# Predictions of a model fitted to DFT (not first-principles results)

formula; theory; remark; unrelaxed work of adhesion [J/m²]
crystalline TaZrN₂/alumina; ML-DFT (r2SCAN); a learned potential made the glass; 1.06
Ni₃Fe/hafnium oxide, with 7 interfacial O atoms per nm²; ML-DFT (r2SCAN); a learned potential made the glass; 2.74
largely disordered Ba₃Pt/zirconia; ML-DFT (r2SCAN); a learned potential made the glass; 2.96
largely disordered YAl on amorphous Al2O3; ML-DFT (r2SCAN); a learned potential made the glass; 3.33
crystalline Ni₃Ir/alumina; ML-DFT (r2SCAN); a learned potential made the glass; 1.37
largely disordered CrHf/zirconia; ML-DFT (r2SCAN); a learned potential made the glass; 4.62
largely disordered Zr₃Ba/zirconia; ML-DFT (r2SCAN); a learned potential made the glass; 3.86
crystalline Nb₃ScC₄/zirconia; ML-DFT (r2SCAN); a learned potential made the glass; 2.13
Os₃Rh/silica; ML-DFT (r2SCAN); a learned potential made the glass; 0.76
MgNi on amorphous HfO2; ML-DFT (r2SCAN); a learned potential made the glass; 2.03
crystalline Hf₃WC₄/alumina, with 4.5 interfacial O atoms per nm²; ML-DFT (r2SCAN); a learned potential made the glass; 2.74
crystalline W3MoC4 on amorphous HfO2; ML-DFT (r2SCAN); a learned potential made the glass; 1.62